1. Cl4F16Ir6MgN2 (P1): ML-r2SCAN+rVV10 shifted to the HSE06 gap predicted E_onset − E_g 0.042 eV